Neural-network predictions for real and hypothetical materials.

With ML-r2SCAN, we obtain for intermetallic TaNb3Fe4Mo2 (Pnnm) an interband part of Im ε(ω) at a photon energy of 1 eV of 52.9.